Values estimated by a neural network for possibly hypothetical materials (not calculations)

- P42/mnm CoGa3(001) on C2/m Al2O3(100): ML-r2SCAN+rVV10 with HSE06 band edges (remark: this method failed a lab check) electron barrier 2.33 eV
- tantalum nitride (100) [Fm-3m]/strontium oxide (100) [Fm-3m] interface, fit 2: ML-r2SCAN+rVV10 with HSE06 band edges (remark: this method failed a lab check) electron barrier 0.98 eV
- Fm-3m Cu(100) on F-43m AlAs(110): ML-r2SCAN+rVV10 with HSE06 band edges (remark: this method failed a lab check) electron barrier 0.85 eV
- LiPb (11-20) [R-3m]/boron subarsenide (01-12) [R-3m] interface: ML-r2SCAN+rVV10 with HSE06 band edges (remark: this method failed a lab check) electron barrier 1.42 eV
- NbRu (111) [P4/mmm]/silicon carbide (100) [F-43m] interface: ML-r2SCAN+rVV10 with HSE06 band edges (remark: this method failed a lab check) electron barrier 0.45 eV
- BaPd (010) [Cmcm]/barium stannate (100) [Pm-3m] interface: ML-r2SCAN+rVV10 with HSE06 band edges (remark: this method failed a lab check) electron barrier -0.63 eV
- iridium (110) [Fm-3m]/carbon (110) [Fd-3m] interface: ML-r2SCAN+rVV10 with HSE06 band edges (remark: this method failed a lab check) electron barrier 4.24 eV
- LiZn (111) [Fd-3m]/SrCaGe (100) [Pnma] interface: ML-r2SCAN+rVV10 with HSE06 band edges (remark: this method failed a lab check) electron barrier 0.39 eV